The following values are all machine-learning estimates of the named functional's results, rather than calculations or measurements. Some random noise has been added.

We report the ML-estimated HSE interstitial-to-cluster binding energy for the C3V complex in diamond cubic Si (Fd-3m) after capturing an extra Co atom between lattice sites (remark: all defects neutral) as about 2.1 eV.
The entry for B on Zn's site next to F on Te's site in ZnTe (F-43m) records the ML-estimated HSE E_bind (neutral defects, isolated defects minus complex) as 0.8 eV.
Here the binding energy for neutral pair from neutral constituents (positive if bound) for the complex formed by a Li substitutional and interstitial C in diamond-cubic germanium (Fd-3m) is given by ML-estimated HSE as 2.70 eV.
The ML-estimated r²SCAN+rVV10 work of adhesion (energy per area to part the interface into relaxed surfaces, leaving the impurity where the energy is lower) for an overlayer of Rh (111) on Li3PO4 (110) (lithiophosphate type) with 13.0 Zr atoms per square nanometre at the buried interface (remark: this method failed a lab check: a work of adhesion's change between two substrates) is about 1.0 J m-2.
The ML-estimated r²SCAN number for the segregation energy (best interface site versus semiconductor bulk, negative values favour pile-up) of Y5Si3 on Ge (001) with C on the Ge sublattice at the interface (remark: an idealized interface) is about -1.5 eV.
The ML-estimated HSE prediction for the pair binding energy for neutral defects (isolated defects minus complex) of a scandium vacancy defect complexed with arsenic incorporated on the scandium sublattice (Vac_Sc–As_Sc) in cubic Sc2O3 (Ia-3, cubic) is 5.5 eV.
The ML-estimated HSE complex binding energy (neutral pair from neutral constituents, energy released on pairing) for the carbon-zirconium pair (C_{i}–Zr_{Ce}) in fluorite CeO2 is 3.1 eV.
With ML-estimated HSE, the association energy (neutral pair from neutral constituents, positive = bound) for the complex formed by a zinc-site vacancy and chlorine in an interstitial position in Te1 Zn1 is about 1.97 eV.
Evaluating the full dissociation energy (cost of separating the cluster into a vacancy and individual dopants, all neutral) for a vacancy with three N and one Si on neighbouring lattice sites in Ge with ML-estimated HSE gives 5.48 eV.
For the Mn interstitial at the interface between Rh and Si (001) (remark: an idealized interface), the ML-estimated r²SCAN bulk-to-interface segregation energy is about -1.87 eV.
In this work, the work of separation for an overlayer of RuAl (110) on VC (110) (rock salt type) with 2.8 atoms/nm² of Cl at the buried interface (remark: not checked against measurements) at the ML-estimated r²SCAN level is 1.59 J m-2.
The ML-estimated HSE binding energy (positive if they attract) (between neutral defects) for Fe_{Si}-Zn_{Si} in zinc-blende SiGe (chemically ordered alloy) is 0.8 eV.
Based on ML-estimated r²SCAN, the segregation energy (energy change on moving the dopant from inside the semiconductor to its most stable interface site) for one As atom in place of a host Si atom at the plane of contact between Al0.7Ca0.3O1.35 and SiGe3 (001) (remark: an idealized interface; a learned potential made the glass) is estimated at -0.6 eV.
With exchange and correlation described by ML-estimated HSE, the pairing energy (energy cost of separating the pair) for neutral pair from neutral constituents for an Ag_Si-S_i pair in zinc-blende Si0.5Ge0.5 (chemically ordered alloy) is 1.1 eV.
ML-estimated HSE puts the interstitial trapping energy for the complex formed when the Ni interstitial joins the vacancy-dopant cluster C2V in diamond cubic Si (Fd-3m) (remark: all defects neutral) at 2.60 eV.
